Surrogate-model predictions

[ML-estimated r2SCAN+rVV10] P-6m2 WC(10-10) on P42/mnm MoO2(100): work of separation = 1.49 J/m²
[ML-estimated r2SCAN+rVV10] Fm-3m Pd(100) on P21212 Pd7Se4(010): work of separation = 2.57 J/m²
[ML-estimated r2SCAN+rVV10] P63/mmc Lu(10-11) on Fm-3m PbSe(110) (remark: this method failed a lab check: work of separation): work of separation = 2.15 J/m²
[ML-estimated r2SCAN+rVV10] I41/a SrZnF4(101) on P-3m1 SnSe2(0001): work of separation = 0.28 J/m²
[ML-estimated r2SCAN+rVV10] CoPt(100) (P4/mmm) grown on Nb4AlC3(0001) (P63/mmc): work of separation = 5.27 J/m²
[ML-estimated r2SCAN+rVV10] RbN3(100) (I4/mcm) grown on CuPN2(110) (I-42d): work of separation = 0.62 J/m²
[ML-estimated r2SCAN+rVV10] LaB6(111) (Pm-3m) grown on KI(100) (Fm-3m) (remark: this method failed a lab check: work of separation): work of separation = 0.44 J/m²
[ML-estimated r2SCAN+rVV10] Nb3Pt(111) (Pm-3n) grown on CaAgAs(10-10) (P-62m) (remark: this method failed a lab check: work of separation): work of separation = 2.98 J/m²
[ML-estimated r2SCAN+rVV10] HoTl(100) (Pm-3m) grown on PbSe(100) (Fm-3m) (remark: this method failed a lab check: work of separation): work of separation = 1.92 J/m²
[ML-estimated r2SCAN+rVV10] Pmc21 AlInN2(110) [wurtzite (10-10)] on I41/a SrMoO4(101): work of separation = 1.11 J/m²
[ML-estimated r2SCAN+rVV10] Zr5Te4(110) (I4/m) grown on Li(100) (Im-3m): work of separation = 1 J/m²
[ML-estimated r2SCAN+rVV10] Nb3Sn(110) (Pm-3n) grown on BiGaO3(001) (Pcca) (remark: this method failed a lab check: work of separation): work of separation = 2.25 J/m²
[ML-estimated r2SCAN+rVV10] R-3m BaTiF6(10-10) on Pm-3m K3OI(100): work of separation = 0.88 J/m²
[ML-estimated r2SCAN+rVV10] I-42m V3S(100) on Pnnm Pd2B(010): work of separation = 2.98 J/m²
[ML-estimated r2SCAN+rVV10] P-62m TaN(10-10) on Im-3m Cs(110): work of separation = 1.13 J/m²
[ML-estimated r2SCAN+rVV10] Ni3Si(110) (Pm-3m) grown on Ta3Al2C(110) (P4132): work of separation = 5.34 J/m²
[ML-estimated r2SCAN+rVV10] AlP(100) (F-43m) grown on Ca2PI(10-14) (R-3m): work of separation = 1.03 J/m²
[ML-estimated r2SCAN+rVV10] YCo5(10-10) (P6/mmm) grown on NbB(001) (Cmcm): work of separation = 4.99 J/m²
[ML-estimated r2SCAN+rVV10] ZnF2(101) (P42/mnm) grown on MgCN2(11-20) (R-3m): work of separation = 0.98 J/m²
[ML-estimated r2SCAN+rVV10] CdS(111)B (F-43m) grown on CaAgAs(10-10) (P-62m): work of separation = 1.38 J/m²
[ML-estimated r2SCAN+rVV10] Pd7Se2(100) (P21/c) grown on Co2MnSi(110) (Fm-3m): work of separation = 3.08 J/m²
[ML-estimated r2SCAN+rVV10] Pnma PdSi(101) on P-62m CaAgP(10-10) (remark: this method failed a lab check: work of separation): work of separation = 2.06 J/m²
[ML-estimated r2SCAN+rVV10] P63/mmc Ru(10-10) on Fm-3m Fe3Si(100): work of separation = 5.53 J/m²
[ML-estimated r2SCAN+rVV10] NiSi2(111) (Fm-3m) grown on Li2ZrF6(10-11) (P-31m) (remark: this method failed a lab check: work of separation): work of separation = 0.26 J/m²
[ML-estimated r2SCAN+rVV10] Gd3NbO7(010) (Cmcm) grown on ZnS(100) (F-43m): work of separation = 1.02 J/m²
[ML-estimated r2SCAN+rVV10] ZrTe5(010) (Cmcm) grown on Pr2O2Se(0001) (P-3m1) (remark: this method failed a lab check: work of separation): work of separation = 0.43 J/m²
[ML-estimated r2SCAN+rVV10] R3c BiAlO3(11-20) on R-3c NdAlO3(10-14): work of separation = 3.38 J/m²
[ML-estimated r2SCAN+rVV10] VN(100) (Fm-3m) grown on SnSe(010) (Cmcm) (remark: this method failed a lab check: work of separation): work of separation = 0.99 J/m²
[ML-estimated r2SCAN+rVV10] Si3N4(10-10) (P63/m) grown on CaPdF6(01-12) (R-3): work of separation = 2.31 J/m²
[ML-estimated r2SCAN+rVV10] CrB(111) (Cmcm) grown on PaIr3(100) (Pm-3m): work of separation = 4.79 J/m²
[ML-estimated r2SCAN+rVV10] CoSi(110) (P213) grown on Co(110) (Fm-3m): work of separation = 4.59 J/m²
[ML-estimated r2SCAN+rVV10] Mo(100) (Im-3m) grown on Rb2PtS2(001) (Immm) (remark: this method failed a lab check: work of separation): work of separation = 0.43 J/m²